Predictions of a model fitted to DFT for possibly hypothetical materials (not first-principles results)

crystal & symmetry & functional & result \\
\hline
trigonal IrAg$_2$Cs$_3$I$_9$ & P$\bar{3}$m1, #164 & ML-DFT-HSE06 & predicted E$_{gap}$ 0.00 eV \\
ErMgSn2 & I41/amd & ML-DFT-r2SCAN & enthalpy of formation -0.47 eV/atom \\